Estimates for ideal, clean interfaces

We ran ML-r2SCAN+rVV10 on P-3m1 Zr5Te6(10-10) on Fm-3m Co2FeAl(111) and found that its work of separation is 3.2 J m-2.

When the CuAu (101)–dititanium nitride (111) (anti-rutile type) interface is calculated with ML-r2SCAN+rVV10 (remark: this method has passed no lab check, and failed one on pairs that react), the work of separation is 2.6 J m-2.

We ran ML-r2SCAN+rVV10 on ScRh3 (100) deposited on lanthanum copper oxyselenide (101) (remark: this method failed a lab check: work of separation) and found that its work of separation is 2.1 J m-2.

We ran ML-r2SCAN+rVV10 on dimolybdenum nitride (101) deposited on lead selenide (100) (remark: this method failed a lab check: work of separation) and found that its work of separation is 2.6 J m-2.

We ran ML-r2SCAN+rVV10 on hafnium digermanide (010) deposited on rubidium trisulfide (010) (remark: this method failed a lab check: work of separation) and found that its work of separation is 1.9 J m-2.

We ran ML-r2SCAN+rVV10 on P63/mmc NiSb(0001) on P-3m1 Ni2In3(10-10) and found that its work of separation is 2.9 J m-2.

We ran ML-r2SCAN+rVV10 on Ti2AlN (0001) deposited on scandium dodecaboride (111) and found that its work of separation is 8.5 J m-2.

We ran ML-r2SCAN+rVV10 on lanthanum bismuthide (100) deposited on NbIr (101) and found that its work of separation is 2.2 J m-2.

We ran ML-r2SCAN+rVV10 on diniobium carbide (100) deposited on iron diarsenide (001) (remark: this method failed a lab check: work of separation) and found that its work of separation is 3.2 J m-2.

We ran ML-r2SCAN+rVV10 on niobium diselenide (0001) deposited on sodium bromide (100) (remark: this method failed a lab check: work of separation) and found that its work of separation is 0.3 J m-2.

When Mo3B2 (110) deposited on HfW2 (110) is calculated with ML-r2SCAN+rVV10, the work of separation is 6.2 J m-2.

When Im-3m Li(110) on Fd-3m LiZn(111) is calculated with ML-r2SCAN+rVV10, the work of separation is 1.1 J m-2.

We ran ML-r2SCAN+rVV10 on the antimony (0001)–titanium disilicide (010) (C49 structure) interface (remark: this method has passed no lab check, and failed one on pairs that react) and found that its work of separation is 1 J m-2.

We ran ML-r2SCAN+rVV10 on the calcium (001)–B-ended rhenium diboride (0001) (rhenium diboride type) interface (remark: this method has passed no lab check, and failed one on pairs that react) and found that its work of separation is 2.7 J m-2.

We ran ML-r2SCAN+rVV10 on tungsten monoboride (001) deposited on TbMg (110) and found that its work of separation is 3.2 J m-2.

When Fm-3m ThGe(100) on Pm-3m LaMg(100) is calculated with ML-r2SCAN+rVV10, the work of separation is 1.7 J m-2.

We ran ML-r2SCAN+rVV10 on Pm-3n Nb3Pt(110) on P63/mmc Ti2GaN(0001) and found that its work of separation is 4.9 J m-2.

When LaPt2 (110) deposited on strontium stannate (001) is calculated with ML-r2SCAN+rVV10 (remark: this method failed a lab check: work of separation), the work of separation is 2.5 J m-2.

We ran ML-r2SCAN+rVV10 on lead iodide (0001) [4H polytype] deposited on germanium (100) and found that its work of separation is 0.3 J m-2.

When titanium disilicide (111) (Fddd) deposited on silicon (100) is calculated with ML-r2SCAN+rVV10 (remark: this method failed a lab check: work of separation), the work of separation is 2 J m-2.

When Gd2BiO2 (001) deposited on tungsten monoboride (001) is calculated with ML-r2SCAN+rVV10, the work of separation is 2.9 J m-2.

When lanthanum chromite (110) deposited on tantalum pentoxide (100) is calculated with ML-r2SCAN+rVV10, the work of separation is 1.9 J m-2.

We ran ML-r2SCAN+rVV10 on Nb2B3 (010) deposited on aluminum phosphide (110) (remark: this method failed a lab check: work of separation) and found that its work of separation is 2.7 J m-2.

When nickel diantimonide (010) deposited on AuZn (100) is calculated with ML-r2SCAN+rVV10, the work of separation is 1.6 J m-2.